| Crystal | Symmetry | System | Functional | Remark | Result |
|---|---|---|---|---|---|
| V<sub>2</sub>MoO<sub>8</sub>(010)/Y<sub>2</sub>Ge<sub>2</sub>O<sub>7</sub>(100) interface | - | - | ML-r²SCAN+rVV10 with HSE06 band edges | - | band offset VBM(film) − VBM(substrate) 1.0 eV |
| ScGeGa3 | Pm-3m | - | ML-r²SCAN | - | ħω_p 6.8 eV |
| Ta<sub>5</sub>Si<sub>3</sub>/diamond(100) contact | - | - | ML-r²SCAN | - | energy per unit interface area 4.3 J/m2 |
| amorphous Si96Hf4 oxynitride with 76% N | - | - | ML-r²SCAN | a learned potential made the glass | static relative permittivity ε<sub>r</sub> 8 |
| amorphous Ge<sub>27</sub>Te<sub>53</sub>Se<sub>20</sub> | - | - | ML-r²SCAN with HSE06's shift | a learned potential made the glass; this method failed a lab check | estimated Tauc gap 0.8 eV |
| KMg<sub>4</sub>(AsO<sub>4</sub>)<sub>3</sub> | P-1 | - | ML-r²SCAN | - | shear modulus G 47 GPa |
| amorphous Si<sub>14</sub>B<sub>13</sub>C<sub>73</sub> (at.%, ρ = 2.367 g/cm³) | - | - | ML-r²SCAN+rVV10 | a learned potential made the glass | modulus of elasticity in tension 242 GPa |
| TiCu<sub>4</sub> | Cm | - | ML-r²SCAN | - | bulk modulus 159 GPa |
| Ti3Cu4 on AlGaN2(0001) | - | - | ML-r²SCAN | - | energy per unit interface area -0.4 J/m2 |
| Ag<sub>3</sub>Te<sub>2</sub>S<sub>2</sub> | R-3m | - | ML-GGA-PBEsol | - | shear modulus G 11 GPa |
| amorphous As<sub>36</sub>Sb<sub>11</sub>Se<sub>53</sub> | - | - | ML-r²SCAN+D3 | a learned potential made the glass | ΔE<sub>form</sub> 0.0 eV/atom |
| Sr<sub>2</sub>OsNdO<sub>6</sub> | P2<sub>1</sub>/c | - | ML-r²SCAN | - | conduction-band effective mass 0.9 m_e |
| amorphous Al<sub>23</sub>Ge<sub>4</sub>Se<sub>73</sub> | - | - | an ML model of a learned potential | - | dens. 3.8 g/cm3 |
| cubic KY<sub>3</sub>F<sub>10</sub> | - | substitutional Ca on the K site, at the chemical potential limit most favorable to the defect | ML-r²SCAN with HSE06 band edges | further charges may be stable | midgap formation energy -2.3 eV |
| P63/mmc GaSe(0001) on Fm-3m Rb2Se(110) | - | - | ML-r²SCAN+rVV10 | this method failed a lab check | work of separation 0.2 J/m2 |
| BiAl2CrO6 | C2/c | - | ML-r²SCAN+U | - | m<sub>h</sub> 6 m_e |
| Cr<sub>4</sub>AlB<sub>4</sub> | Immm | - | ML-r²SCAN | - | estimated bandgap 0.0 eV |
| lanthanum metaphosphate | C222<sub>1</sub> | - | ML-r²SCAN+U, with HSE06's ε∞ | - | static dielectric constant κ 7 |
| Y<sub>0.5</sub>La<sub>0.5</sub>ScO<sub>3</sub>/LaSc<sub>0.25</sub>Al<sub>0.75</sub>O<sub>3</sub> heterostructure grown on Ba<sub>0.5</sub>Sr<sub>0.5</sub>Sn<sub>0.5</sub>Ge<sub>0.5</sub>O<sub>3</sub>(001) | - | - | an ML model of a dielectric-dependent hybrid + SOC | this method failed a lab check | band offset VBM(first layer) − VBM(second layer) 0.0 eV |
| NdMg<sub>2</sub>(100) on top of SrTiO<sub>3</sub>(100) | - | - | ML-r²SCAN+rVV10 with HSE06 band edges | this method failed a lab check; 4f levels left out | Schottky barrier height for electrons 0.1 eV |
| Rh(001)/Ta-terminated tungsten carbide-structured TaN(0001) | - | - | ML-r²SCAN+rVV10 | this method failed a lab check | work of separation 6.6 J/m2 |
| BaSnSb2S6 | C2/c | - | ML-r²SCAN+rVV10 | - | m<sub>h</sub> 1.4 m_e |
| Ti<sub>0.6</sub>Si<sub>0.4</sub>O<sub>1.22</sub>N<sub>0.52</sub>/4H-SiC insulator-semiconductor interface | - | - | ML-r²SCAN with hybrid band edges | a learned potential made the glass; this method failed a lab check | conduction band offset (insulator relative to the semiconductor) 0.0 eV |
| amorphous Sc<sub>0.6</sub>Ge<sub>0.4</sub>O<sub>0.886</sub>N<sub>0.543</sub> | - | - | ML-HSE | a learned potential made the glass | estimated electronic band gap taking tail states into account 3.8 eV |